Machine-learning estimates, not calculations

ML-estimated HSE06 gives an Y substitutional on Al paired with Be in an interstitial position (Y(Al)–Be(i)) in wurtzite aluminum nitride (space group P6_3mc) a binding energy (positive if they attract) (Y_Al(0) + Be_i(+2) → Y_Al–Be_i(+2)) of 0.5 eV.